Approximate values from a learned model (not calculations)

Compound & Symmetry & Method & Cohesive energy [eV atom⁻¹] \\
\hline
Mo$_4$CoRuSi$_2$ & P$\bar{4}$m2, #115 & ML-r²SCAN & 5.62 \\
RuNi2Si3 & Pnma & ML-r²SCAN & 5.47 \\
Mn3Zn2Cr3GePt3 & Cmm2 & ML-r²SCAN & 4.03 \\
SrKSb & F-43m & ML-r2SCAN+rVV10 & 2.81 \\
C32H40N2Te2 & P-1 & ML-r2SCAN+rVV10 & 4.74 \\
Ca3SiO5 & P63mc & ML-r²SCAN & 6.00 \\
B$_{12}$H$_{16}$Cl$_4$N$_2$O$_6$Pt & P$\bar{1}$, #2 & ML-r2SCAN+rVV10 & 4.66 \\
Sr$_2$MgReC$_4$ & P2$_1$/m, #11 & ML-r²SCAN & 5.54 \\
Ni$_{14}$CuGa & Cmmm, #65 & ML-r²SCAN & 4.53 \\
Ba$_3$Nb$_2$Ag$_2$As$_2$O$_{16}$ & P$\bar{1}$, #2 & ML-r²SCAN & 5.17 \\
Y$_5$Cu$_2$Zn & I4/mcm, #140 & ML-r²SCAN & 3.92 \\
CsRbLi$_4$As$_2$ & P$\bar{1}$, #2 & ML-r2SCAN+rVV10 & 2.42 \\
MgGa$_{10}$Ag$_7$Ru$_2$ & P4/mmm, #123 & ML-r²SCAN & 3.20 \\
La$_8$ClIn$_2$ & P2$_1$/c, #14 & ML-r²SCAN & 4.02 \\
Ca$_2$Ag$_2$Ga & C2/m, #12 & ML-r²SCAN & 2.88 \\
KLiMgS$_2$ & C2/m, #12 & ML-r²SCAN & 3.52 \\